Rough figures, taken from calculations and perturbed at random.

We report the approximate HSE binding energy (positive if they attract) (between neutral defects) for the O_N–O_N center in beta-Si3N4 (P6_3/m) (remark: the host may rearrange around O_N(0)) as about 2.11 eV.
For the Zr_Y–F_O center in cubic Y2O3 (Ia-3), we find the approximate HSE binding energy (positive if they attract) (between neutral defects) to be about 0.7 eV.
Result for F on O's site next to Zr on Si's site in alpha-quartz SiO2 (P3221) (remark: the host may rearrange around F_O(0)), approximate HSE level, binding energy (positive if they attract) (between neutral defects): 0.9 eV.
Entry for In on Ga's site next to Mg on Ga's site in β-Ga2O3 (C2/m): approximate HSE binding energy (positive if they attract) (between neutral defects) = about 0.0 eV.
